compound  method  remark  static dielectric constant
amorphous Ga₂O₃/P₂O₅-doped SiO₂ (4.9 mol% Ga₂O₃ and 3.2 mol% P₂O₅)  ML-r²SCAN  a learned potential made the glass  4.10
a-Al₀.₅₁Ti₀.₄₉O₀.₆₃N₀.₇₄  ML-r²SCAN  a learned potential made the glass  20.4
a-Si₀.₆₁Al₀.₃₉O₁.₁₆N₀.₄₃  ML-r²SCAN  a learned potential made the glass  6.74
a-Lu₅₅N₂₉C₁₆ (2.552 g/cm3)  ML-r²SCAN  a learned potential made the glass  16.1
amorphous Zn70In13Si11Sn6 oxide  ML-r²SCAN  a learned potential made the glass  12.4
a-S₆₇P₂₁Ge₁₂  ML-r²SCAN  a learned potential made the glass  6.36
a-B₂O₃-SiO₂-TiO₂ (39.4 mol% SiO₂ and 9.1 mol% TiO₂, balance B₂O₃)  ML-r²SCAN  a learned potential made the glass  3.89
amorphous Zr39Hf30Nb19Sr12 oxide  ML-r²SCAN  a learned potential made the glass  20.4
a-La₀.₇₃B₀.₂₇O₀.₄₄N₀.₇₁  ML-r²SCAN  a learned potential made the glass  25.3
a-Si₀.₈₅B₀.₁₅O₁.₆₂N₀.₂  ML-r²SCAN  a learned potential made the glass  4.05
amorphous H35B34N31 at 1.892 g/cm³  ML-r²SCAN  a learned potential made the glass  5.45
a-Si₀.₉₆Y₀.₀₄O₀.₈₃N₀.₇₇  ML-r²SCAN  a learned potential made the glass  6.62
amorphous Al₂O₃/P₂O₅-doped SrO (16.1 mol% Al₂O₃ and 3 mol% P₂O₅)  ML-r²SCAN  a learned potential made the glass  12.0
a-Hf₀.₅C₀.₅ (2.725 g/cm3)  ML-r²SCAN  a learned potential made the glass  16.2
a-Ge₅₀As₂₆Te₂₄  ML-r²SCAN  a learned potential made the glass  25.7
amorphous TiO₂/B₂O₃-doped SiO₂ (12.3 mol% TiO₂ and 11.7 mol% B₂O₃)  ML-r²SCAN  a learned potential made the glass  4.26